README: all listed values are machine-learned estimates of what the stated method would give and should not be cited as calculations or measurements. Some random noise has been added.

System: SiGe with H on the Ge sublattice sitting right next to Pd at an interstitial site; functional: ML-estimated HSE06; neutral-pair binding energy (positive when the pair is more stable than its separate neutral parts): 2.9 eV.
The ML-estimated HSE06 data give the binding energy (energy released when two neutral defects form a neutral pair) for a defect pair in silicon with Pt substituting for Si next to substitutional Te as 2.01 eV.
The ML-estimated HSE06 result for the pair binding strength (energy by which the neutral pair lies below its separate neutral constituents) of a complex of the Fe_i defect and one Ag atom in an interstitial position at nearest-neighbour separation in SiGe, ordered as zinc blende (the real alloy is random) is 0.53 eV.
The ML-estimated HSE06 prediction for the pair dissociation energy (energy needed to split the neutral pair into isolated neutral defects) of a defect pair in SiGe, ordered as zinc blende (the real alloy is random) with a single Pd interstitial next to Ba occupying one Si site is 2.35 eV.
Result for the W(110)/Ta-ended TaN(10-12) (tungsten carbide structure) interface with F at 8.2 atoms per nm² (remark: not checked against measurements), ML-estimated r2SCAN level, relaxed work of separation: 1.4 J/m2.
In this work, the relaxed work of adhesion for Rh(111) in contact with SrHfO3(001) (orthorhombic perovskite structure) across an interface containing 5.3 N atoms per square nanometre (remark: this method failed a lab check: a work of adhesion's change between two substrates) at the ML-estimated r2SCAN+rVV10 level is 1.4 J/m2.
System: a vacancy on the Si sublattice paired with Sr substituting for Ge at nearest-neighbour distance in SiGe (F-43m); functional: ML-estimated HSE06; association energy (energy released on pairing, with all species neutral): about 3.1 eV.
The entry for Au(001) on FeSi-type CoSi(110) with O at a dose of 1.2e15 cm^-2 where the two meet (remark: not checked against measurements) records the ML-estimated r2SCAN film-substrate work of separation (including relaxation, with the impurity remaining on the surface where it is more stable) as 0.6 J/m².
Result for the interface between Bi(0001) and RuB2(110) (ruthenium diboride structure) containing 6.8 atoms/nm² of O (remark: not checked against measurements), ML-estimated r2SCAN level, work of separation (relaxed, with the impurity staying on whichever surface gives the lower energy): about 0.4 J/m2.
For reference, the ML-estimated r2SCAN segregation energy for an interstitial Nb atom at the SiGe(110) face beneath a layer of PtSi (MnP type) (remark: an idealized interface) is about -2.0 eV.
